Surrogate-model predictions for possibly hypothetical materials

Ge$_{2}$NiS$_{3}$ (P$\bar{1}$), (100)-oriented surface | ML-r2SCAN+rVV10 | ionization potential: 5.21 eV
AlLuO$_{4}$Zn (Pnma), (121)-oriented surface | ML-r²SCAN | ionization potential: 6.09 eV
Ce$_{3}$NpS$_{8}$Tl$_{3}$ (R$\bar{3}$m), (0001)-oriented surface | ML-r2SCAN+rVV10 | ionization potential: 3.56 eV
double perovskite MoO$_{6}$Sr$_{2}$Zn (I4/m), (100)-oriented surface | ML-r²SCAN | ionization potential: 5.92 eV
titanium(IV) oxysulfate (P2$_{1}$2$_{1}$2$_{1}$), (201)-oriented surface | ML-r2SCAN+U | ionization potential: 8.68 eV
CuMg2P2N5 (Cmc21), (010) surface | ML-r²SCAN | ionization potential: 4.16 eV
Al$_{2}$Mg$_{3}$Se$_{6}$ (R3), (14$\bar{5}$0)-oriented surface | ML-r²SCAN | ionization potential: 6.04 eV
magnesium metasilicate (P6$_{3}$/m), (10$\bar{1}$0)-oriented surface | ML-r2SCAN+U+rVV10 | ionization potential: 7.02 eV
B$_{2}$Be$_{2}$O$_{5}$ (Imm2), (130)-oriented surface | ML-r²SCAN | ionization potential: 6.99 eV
ordered CuBTe$_{1.5}$Se$_{0.5}$ (C2), (40$\bar{1}$)-oriented surface | ML-r²SCAN | ionization potential: 4.91 eV
InBrCl2 (P42/mnm), (110) surface | ML-r2SCAN+rVV10 | ionization potential: 7.88 eV
BiCsKLiO$_{3}$ (P2$_{1}$/m), (100)-oriented surface | ML-r²SCAN | ionization potential: 3.68 eV
europium(II) thiosilicate (P2$_{1}$), (10$\bar{1}$)-oriented surface | ML-r2SCAN+rVV10 | ionization potential: 2.86 eV
FHg$_{2}$I (P$\bar{4}$2$_{1}$m), (100)-oriented surface | ML-r2SCAN+rVV10 | ionization potential: 6.14 eV
BaHgS$_{2}$ (C2/m), (001)-oriented surface | ML-r²SCAN | ionization potential: 5.50 eV
LiMgVO4 (Imma), (001) surface | ML-r²SCAN | ionization potential: 7.32 eV
Ba$_{4}$N$_{5}$Np (I4), (112)-oriented surface | ML-r²SCAN | ionization potential: 2.00 eV
LiMg$_{2}$N$_{4}$Tc (Pmn2$_{1}$), (110)-oriented surface | ML-r²SCAN | ionization potential: 4.86 eV
ordered CuTe$_{0.5}$Se$_{0.5}$S (Cmc2$_{1}$), (010)-oriented surface | ML-r²SCAN | ionization potential: 4.89 eV
RaCO3 (C2/c), (10-1) surface | ML-r²SCAN | ionization potential: 5.43 eV
NiPtSe2Br2 (P-3m1), (0001) surface | ML-r2SCAN+rVV10 | ionization potential: 5.84 eV
Se$_{3}$Te (P3$_{1}$21), (01$\bar{1}$3)-oriented surface | ML-r²SCAN | ionization potential: 5.29 eV
AcAsO2S (P21/c), (11-1) surface | ML-r2SCAN+D4 | ionization potential: 5.38 eV
AlAsSe$_{4}$ (P$\bar{4}$2c), (001)-oriented surface | ML-r²SCAN | ionization potential: 5.97 eV